These calculated values have been blurred a little, so none is exact.

Density functional theory with approximate r2SCAN+rVV10 with HSE06 band edges puts the electron Schottky barrier for Pm-3m VIr3(110) on Pnma CaTiO3(100) (remark: this method failed a lab check: a barrier's change between two metals on one substrate) at about 0.43 eV.
Approximate r2SCAN with HSE06 band edges predicts the electron Schottky barrier for Ta3Sb on c-BN(001) (remark: this method failed its lab check) to be 3.7 eV.
Within the approximate r2SCAN+rVV10 with HSE06 band edges approximation, the electron Schottky barrier for GeSb₂Te₄ (0001) (R3̄m) contacted by ZrN (100) (Fm3̄m) (remark: this method failed a lab check: a barrier's change between two metals on one substrate) takes the value about 0.1 eV.
The entry for Mo3Si on 3C-SiC(001) (remark: this method failed its lab check) records the approximate r2SCAN with HSE06 band edges electron Schottky barrier as about 0.53 eV.
